Rough figures, taken from calculations and perturbed at random

Formula; Space group; Case; Functional; Remark; Result
4H-SiC; -; nearest-neighbour pair of a single O atom replacing C and substitutional Ge on the Si site; approximate HSE06; -; transition level below conduction band (+2/+1) 1.38 eV
monoclinic HfO2; -; single Li interstitial in the first coordination shell of the Hf vacancy; approximate HSE06; "the atom fills the vacancy; v_Hf(-4) may not be converged"; binding energy (positive if they attract) (v_Hf(-4) + Li_i(+1) → v_Hf–Li_i(-3)) 4.41 eV
α-quartz GeO2; -; Hf_Ge-Si_Ge pair; approximate HSE06; -; binding energy for E_F pinned at mid-gap 0.2 eV
α-quartz SiO2; -; C on O's site next to Ga on Si's site; approximate HSE06; "C_O–Ga_Si(+1) has rearranged away from the named sites; C_O–Ga_Si can rearrange into a lower defect"; binding energy (positive if they attract) (Fermi level at mid-gap) 0.44 eV
wurtzite GaN; P63mc; Ge on Ga's site next to interstitial F; approximate HSE06; F_i can rearrange into a lower defect; equilibrium binding energy at mid-gap 0.46 eV
bixbyite Y2O3; -; 1NN complex of substitutional Si on the Y site with a single Ca atom replacing Y; approximate HSE06; the host may rearrange around Ca_Y–Si_Y(+2); transition level above valence band (+2/+1) 0.46 eV
HfZrO4; Pc; complex of F at an O site and F on the O site, an ordered alloy; approximate HSE06; -; neutral-state association energy -0.04 eV
monoclinic ZrO2; -; nearest-neighbor pair of Ge in place of one Zr atom and substitutional Cl on the O sublattice; approximate HSE06; -; neutral-state association energy 2.37 eV
β-Si3N4; -; P on Si's site next to Ti on Si's site; approximate HSE06; -; binding energy (positive if they attract) (P_Si(+1) + Ti_Si(-1) → P_Si–Ti_Si(0)) 0.33 eV
diamond cubic Si; Fd-3m; complex of substitutional platinum on the silicon sublattice and tin on the silicon site; approximate HSE06; -; energy of the 0/-1 transition above the valence band top 1.11 eV
β-Ga2O3; -; In_int in charge state +3; approximate r2SCAN; In r2SCAN a form with the displaced host atom further from the guest, or the host further rearranged, lies up to 0.2 eV below the lowest compact form; activation energy for migration (along [0 1 0]) 1.19 eV
α-Al2O3; -; Y on the Al sublattice as a nearest neighbour of a single Ti atom replacing Al; approximate HSE06; -; thermodynamic 0/-1 level above the valence band 5.88 eV
zircon-type ZrSiO4; -; aluminum atom occupying a silicon site next to an aluminum atom occupying a silicon site; approximate HSE06; -; binding energy (positive if they attract) (Al_Si(0) + Al_Si(0) → Al_Si–Al_Si(0)) 1.15 eV
zinc-blende ZnS; -; mobile interstitial Cl [-1]; approximate r2SCAN; -; migration barrier (in all three dimensions) 0.3 eV
TaN; P-6m2; vacancy-mediated germanium diffusion, WC-type, on Ta's site, paired with a vacancy of Ta; approximate r2SCAN; -; migration enthalpy (within the (0 0 1) plane) 3.09 eV
zinc-blende GaAs; -; first-neighbour pair formed by Zn occupying one Ga site and the Zn_Ga substitutional defect; approximate HSE06; -; binding energy (positive if they attract) (Zn_Ga(-1) + Zn_Ga(-1) + h⁺ → Zn_Ga–Zn_Ga(-1)) 0.37 eV